| Formula | Symmetry | Method | Optical dielectric constant (real part, 633 nm) |
|---|---|---|---|
| Y4Cu3O4Se4 | I-42m | ML-DFT (r2SCAN) | 6.3 |